Surrogate-model predictions

{"compound": "P63/mmc V2AlC(0001) on Fd-3m NdMg2(100)", "method": "ML-r²SCAN+rVV10", "work of separation [J/m²]": 3}
{"compound": "cubic SrPd2 (100)/orthorhombic SrSnO3 (010)", "method": "ML-r²SCAN+rVV10", "remark": "this method failed a lab check: work of separation", "work of separation [J/m²]": 2.09}
{"compound": "monoclinic CaAl4O7 (100)/tetragonal BaTe3 (100)", "method": "ML-r²SCAN+rVV10", "work of separation [J/m²]": 0.32}
{"compound": "P4/mmm TiAl(101) on R-3m KNdS2(10-11)", "method": "ML-r²SCAN+rVV10", "remark": "this method failed a lab check: work of separation", "work of separation [J/m²]": 1.03}
{"compound": "cubic Fe (100)/tetragonal V5Si3 (100)", "method": "ML-r²SCAN+rVV10", "work of separation [J/m²]": 4.79}
{"compound": "cubic SrHg (100)/monoclinic Al2O3 (100)", "method": "ML-r²SCAN+rVV10", "remark": "this method failed a lab check: work of separation", "work of separation [J/m²]": 0.64}
{"compound": "cubic MgTe2 (100)/orthorhombic RuSb2 (101)", "method": "ML-r²SCAN+rVV10", "work of separation [J/m²]": 1.08}
{"compound": "cubic ZrRh3 (110)/cubic Mo3Ga (110)", "method": "ML-r²SCAN+rVV10", "work of separation [J/m²]": 5.61}
{"compound": "rhombohedral HgIn (10-14)/SnSe (010) [Cmcm]", "method": "ML-r²SCAN+rVV10", "remark": "this method failed a lab check: work of separation", "work of separation [J/m²]": 0.6}
{"compound": "P21/c TaON(100) on Fm-3m MnO(100)", "method": "ML-r²SCAN+rVV10", "work of separation [J/m²]": 0.99}
{"compound": "orthorhombic YGe3 (021)/cubic Cr (110)", "method": "ML-r²SCAN+rVV10", "work of separation [J/m²]": 2.75}
{"compound": "cubic Pt (111)/orthorhombic SrNbO3 (010)", "method": "ML-r²SCAN+rVV10", "work of separation [J/m²]": 3.16}